Approximate values from a learned model for real and hypothetical materials.

| compound | functional | remark | predicted optical band gap Eg from the Tauc plot [eV] |
|---|---|---|---|
| glassy Ge17Si46Te37 | ML-r2SCAN with HSE06's shift | a learned potential made the glass; this method failed a lab check | 0.80 |
| glassy (Al2O3)0.22(SiO2)0.427(HfO2)0.244(MgO)0.11 | ML-r2SCAN with HSE06's shift | a learned potential made the glass; this method failed a lab check | 6.12 |
| amorphous Nb34Ta31Ti28In7 oxide | ML-r2SCAN with HSE06's shift | a learned potential made the glass; this method failed a lab check | 4.19 |
| glassy Ge27Te11Se62 | ML-r2SCAN with HSE06's shift | a learned potential made the glass; this method failed a lab check | 1.47 |
| glassy (ZnO)0.555(TiO2)0.23(WO3)0.168(In2O3)0.047 | ML-r2SCAN with HSE06's shift | a learned potential made the glass; this method failed a lab check | 3.88 |
| glassy (SiO2)0.837(Y2O3)0.099(P2O5)0.064 | ML-r2SCAN with HSE06's shift | a learned potential made the glass; this method failed a lab check | 6.83 |
| glassy (GeO2)0.42(SnO2)0.39(WO3)0.19 | ML-r2SCAN with HSE06's shift | a learned potential made the glass; this method failed a lab check | 3.84 |
| glassy (Y2O3)0.351(SiO2)0.649 | ML-r2SCAN with HSE06's shift | a learned potential made the glass; this method failed a lab check | 6.23 |